ML estimates for possibly hypothetical materials (not simulated directly).

According to ML-r2SCAN+U, Hf3MnNb2O12 in I4mm has a mean sound speed of 3.76 km/s.